Estimated by a model fitted to DFT

- film of InGaAs2(100) [zincblende (110)] on SrP(10-10): ML-r2SCAN+rVV10 work of separation 1.07 J m⁻²
- P-31c Ti6O(0001) on P-3m1 Sc2C(10-10): ML-r2SCAN+rVV10 work of separation 2.72 J m⁻²